Neural-network predictions for materials that may not exist (not simulated directly).

We ran ML-r²SCAN with HSE06 band edges on Li_Zn in ZnAl10O16 (R3m, no. 160) (remark: further charges may be stable) and found that its (+1/0) CTL above the VBM is 0.7 eV.
When Al_Zn in Cd2ZnTe2Se (Cmc2_1, no. 36) is calculated with ML-HSE06 (remark: further charges may be stable), the (+1/0) CTL above the VBM is 1.8 eV.
When Cl_O in Ca2FeMo3O12 (I4_1/a, no. 88) is calculated with ML-r²SCAN with HSE06 band edges (remark: further charges may be stable), the (+1/0) CTL above the VBM is 1.6 eV.
We ran ML-HSE06 on Si_Ga in Sr3Ga2P4 (C2/c, no. 15) (remark: further charges may be stable) and found that its (+1/0) CTL above the VBM is 1.7 eV.
When N_i in MgBe7P16N32 (P2_1/m, no. 11) is calculated with ML-HSE06 (remark: further charges may be stable), the (+1/0) CTL above the VBM is 1.6 eV.
We ran ML-r²SCAN+rVV10 with HSE06 band edges on Te_Bi in Ca2Sr3Bi4 (P2_1/c, no. 14) (remark: further charges may be stable) and found that its (+1/0) CTL above the VBM is 0.4 eV.
We ran ML-DD-RSH-CAM on F_O in Sr2O(CN2) (R-3m, no. 166) (remark: further charges may be stable) and found that its (+1/0) CTL above the VBM is 5.6 eV.
When Tl_i in KTlHgSnTe4 (I222, no. 23) is calculated with ML-HSE06 (remark: further charges may be stable), the (+1/0) CTL above the VBM is 1.2 eV.
We ran ML-HSE06 on Ho on Ag's site in Ag2MgGeO4 (I-4) (remark: further charges may be stable; 4f levels left out) and found that its (+1/0) CTL above the VBM is 2.0 eV.
When Cr on Sc's site in Na2ScIO6 (R3) is calculated with ML-DD-RSH-CAM (remark: further charges may be stable), the (+1/0) CTL above the VBM is 1.7 eV.
When O_i in Mg3(AlO3)2 (Pnnm, no. 58) is calculated with ML-r²SCAN with HSE06 band edges (remark: further charges may be stable), the (+1/0) CTL above the VBM is 1.0 eV.
When Al_Zn in Cd3ZnSe4 (P-43m, no. 215) is calculated with ML-HSE06 (remark: further charges may be stable), the (+1/0) CTL above the VBM is 1.7 eV.